{"formula": "Nb2Se(001)/rhombohedral Al2O3(0001)", "xc": "ML-r²SCAN+rVV10", "remark": "this method failed a lab check", "W_sep [J/m^2]": 0.9}
{"formula": "glassy CoWNiB (atomic ratio Co:W:Ni:B = 67:14:12:7)", "xc": "ML-r²SCAN", "remark": "a learned potential made the glass", "density [g/cm³]": 10.9}
{"formula": "potassium tin oxide (K4SnO4)", "sg": "P-1", "case": "Ni at the Sn position", "xc": "ML-r²SCAN with HSE06 band edges", "remark": "further charges may be stable", "(0/-) charge transition level above the VBM [eV]": 2.6}
{"formula": "Zn4V2O9", "sg": "Ibam", "xc": "ML-r²SCAN+U", "estimated E_g [eV]": 2.7}
{"formula": "Hf(10-10)/TiS3 monolayer", "xc": "ML-r²SCAN+rVV10", "rigid work of separation [J/m^2]": 6.8}
{"formula": "C", "sg": "P63/mmc", "case": "dilute Ca solute", "xc": "ML-r²SCAN+rVV10", "heat of solution with respect to the pure elemental solute [eV]": 6.8}
{"formula": "Zr–Nb–O glass (20.1 at.% Zr, 11.3 at.% Nb and 68.6 at.% O)", "xc": "ML-r²SCAN with HSE06's shift", "remark": "a learned potential made the glass; this method failed a lab check", "estimated optical gap E_opt from Tauc extrapolation [eV]": 4.4}
{"formula": "Ca2Zr5Ti5Cu2Sn2", "sg": "I4/mcm", "xc": "ML-r²SCAN", "estimated E_g [eV]": 0.0}